Compound; Space group; Case; Method; Remark; Result
junction between Al0.125Ga0.875As0.6875Sb0.3125 and AlSb0.0625As0.9375 on a (001) InP substrate; -; -; ML-HSE06+SOC; this method failed a lab check; electron barrier from the first layer into the second 0.17 eV
Sr4GeN4(10-1); #14; from the bulk band edges; ML-r2SCAN; -; ionization energy 2.57 eV
orthorhombic Sb2Se3 (101) on tetragonal HfO2 (001), coincidence cell 2; -; -; ML-r2SCAN+rVV10 with HSE06 band edges; -; valence offset (film less substrate) 2.86 eV
FeScO3; #161; scandium interstitial; ML-HSE06; further charges may be stable; transition level above valence band (+1/0) 3.65 eV
Tb2ZnS4; Pnma; (210) surface; ML-r2SCAN+rVV10; 4f levels left out; ionization energy 6.14 eV
amorphous Co86Si7La7 oxide; -; -; ML-r2SCAN+rVV10; a learned potential made the glass; formation energy -1.90 eV/atom
Y2Au/In2AsP (110); -; -; ML-r2SCAN; -; interface energy -1.77 J/m²
FrDySF2; #63; -; ML-r2SCAN; -; static dielectric constant 10.2